Estimates, from a fitted model

For each compound: ML-estimated band-gap energy [electron volts]; ML-estimated Debye temperature [K]; ML-estimated thermal expansion coefficient [10⁻⁶/K]; ML-estimated optical dielectric constant
Ti₀.₂₅Si₀.₇₅O₂ = 4.67 572 3.9 2.8
Na₃La₀.₉₉B₀.₀₁O₄ = 3.64 415 20.6 3.1
RbPCl₃ = 3.37 155 38.4 3.0
LaHo₃AlPO₁₀ = 6.19 449 7.5 3.5
CeAg2P2S7 = 2.06 226 13.7 5.6
K3Ga3Ge1.61Si5.39Se20 = 2.55 205 14.7 5.6
CsLaSc6S11 = 1.87 335 12.0 6.3
In2TeS4 = 2.03 206 14.8 7.1
samarium cadmium arsenide SmCd₃As₃ = 0.46 228 12.1 14
orthorhombic silver cesium selenide Ag₁.₉Cs₀.₁Se (P2₁2₁2₁, #19) = 0.41 155 22.8 10
Mn0.6Cu0.4O2H2 = 2.74 422 14.9 3.5
Cs₃Sb₀.₆Dy₁.₄Br₉ = 3.26 129 32.8 3.3
samarium lanthanum oxide SmLaO₃ = 5.15 388 10.2 4.3
ZrCl₀.₉₆F₀.₀₄O₀.₄₃ = 0.74 295 14.4 9
Eu₃Ag₂Ge₁.₈Sn₀.₂Se₈ = 1.95 185 12.5 7.5
Al₆Te₁₀Pb = 1.69 181 12.4 7.4
CsTa₃(BiO₃)₄ = 3.06 295 9.2 5.8
NaZr₂Bi₀.₉₉Y₀.₀₁O₆ = 3.40 437 8.3 4.8
thulium manganese oxide Tm₀.₅Mn₁.₅O₃ = 1.34 477 9.3 5.6
SbS₂PCl₆ = 2.76 154 29.4 3.8
gallium tantalum copper oxide Ga₀.₉₆Ta₀.₀₄CuO₂ = 2.58 466 7.7 4.9
tetragonal CeMgPO (P4/nmm, #129) = 1.19 383 12.2 6.7
Rb2WI6 = 0.99 98.9 33.3 5.0
Ba₂GeSb₄O₁₀ = 3.26 269 13.1 3.9